Q: What does ML-r²SCAN+rVV10 and r²SCAN give for trigonal Bi2Mg2Sr in No. 164?
A: The frequency of the strongest IR mode is 193 cm⁻¹.

Q: What does ML-r²SCAN give for Lu12GeO20 in I23?
A: The frequency of the strongest IR mode is 333 cm⁻¹.

Q: What does ML-r²SCAN give for tetragonal Pt2SSe in No. 115?
A: The frequency of the strongest IR mode is 277 cm⁻¹.

Task: estimate the ML-r²SCAN+U and HSE06 result for triclinic CuHg2Mo2O8 in No. 2.
Answer: frequency of the strongest IR mode 715 cm⁻¹

Q: What does ML-GGA-PBEsol give for monoclinic CrO18Sn6Sr3 in No. 8?
A: The frequency of the strongest IR mode is 453 cm⁻¹.

Q: What does ML-r²SCAN and PBEsol+U give for Ti2MnSi3P6S12 in Pmmn?
A: The frequency of the strongest IR mode is 447 cm⁻¹.

Task: estimate the ML-r²SCAN result for cubic Ca4O19Sb6 in No. 197.
Answer: frequency of the strongest IR mode 514 cm⁻¹

Task: estimate the ML-r²SCAN+U and HSE06 result for monoclinic AgAuO6V2 in No. 15.
Answer: frequency of the strongest IR mode 691 cm⁻¹

Q: What does ML-r²SCAN+U and PBEsol+U give for triclinic BaMn4O12Sr3 in No. 1?
A: The frequency of the strongest IR mode is 375 cm⁻¹.

Task: estimate the ML-r²SCAN result for MgNdO(AsO4) in P-1.
Answer: frequency of the strongest IR mode 669 cm⁻¹

Q: What does ML-r²SCAN+rVV10 and r²SCAN give for monoclinic F2O6S2Sn in No. 14?
A: The frequency of the strongest IR mode is 1170 cm⁻¹.

Q: What does ML-r²SCAN give for orthorhombic AlGa2O19Ta7 in No. 43?
A: The frequency of the strongest IR mode is 478 cm⁻¹.

Task: estimate the ML-r²SCAN result for monoclinic Ge2O19Se4Si4 in No. 15.
Answer: frequency of the strongest IR mode 832 cm⁻¹

Q: What does ML-r²SCAN+rVV10 and r²SCAN give for triclinic AgBiCl6Mg in No. 2?
A: The frequency of the strongest IR mode is 233 cm⁻¹.

Task: estimate the ML-r²SCAN result for tetragonal Cr4HgMg5S12 in No. 122.
Answer: frequency of the strongest IR mode 335 cm⁻¹

Q: What does ML-r²SCAN give for tetragonal platinum(II) sulfide in No. 84?
A: The frequency of the strongest IR mode is 335 cm⁻¹.

Q: What does ML-r²SCAN and PBEsol give for tetragonal B9O30WY9 in No. 111?
A: The frequency of the strongest IR mode is 1029 cm⁻¹.

Task: estimate the ML-r²SCAN+U and HSE06 result for rhombohedral As3CrO12TiZn in No. 161.
Answer: frequency of the strongest IR mode 748 cm⁻¹

Q: What does ML-r²SCAN give for NbAsO4 in Pna21?
A: The frequency of the strongest IR mode is 547 cm⁻¹.

Task: estimate the ML-r²SCAN result for CaCsPO4 in Cmcm.
Answer: frequency of the strongest IR mode 1003 cm⁻¹

Q: What does ML-r²SCAN+rVV10 and r²SCAN give for triclinic Bi2Br7Li in No. 2?
A: The frequency of the strongest IR mode is 175 cm⁻¹.

Task: estimate the ML-r²SCAN+rVV10 and r²SCAN result for tetragonal As4GeSr2 in No. 122.
Answer: frequency of the strongest IR mode 192 cm⁻¹

Task: estimate the ML-r²SCAN+rVV10 and r²SCAN result for orthorhombic Ag3NbSe2Te2 in No. 35.
Answer: frequency of the strongest IR mode 277 cm⁻¹

Q: What does ML-r²SCAN give for monoclinic O15Rb2SnTi6 in No. 12?
A: The frequency of the strongest IR mode is 349 cm⁻¹.

Q: What does ML-r²SCAN+rVV10 and r²SCAN give for hexagonal AsBaNa in No. 189?
A: The frequency of the strongest IR mode is 129 cm⁻¹.

Task: estimate the ML-r²SCAN result for Sr3La6Th12MgAs2O42 in I212121.
Answer: frequency of the strongest IR mode 289 cm⁻¹

Task: estimate the ML-r²SCAN result for Gd3GaO6 in Cmc21.
Answer: frequency of the strongest IR mode 297 cm⁻¹

Task: estimate the ML-r²SCAN result for monoclinic O9Ta2Zn4 in No. 4.
Answer: frequency of the strongest IR mode 389 cm⁻¹

Task: estimate the ML-r²SCAN and HSE06 result for monoclinic Li2O6W in No. 15.
Answer: frequency of the strongest IR mode 600 cm⁻¹

Q: What does ML-r²SCAN give for monoclinic Ga5In7S18 in No. 8?
A: The frequency of the strongest IR mode is 259 cm⁻¹.

Task: estimate the ML-r²SCAN result for rhombohedral CuS8Sc4Tb in No. 160.
Answer: frequency of the strongest IR mode 253 cm⁻¹

Task: estimate the ML-r²SCAN result for orthorhombic BHoO4Sr in No. 62.
Answer: frequency of the strongest IR mode 1206 cm⁻¹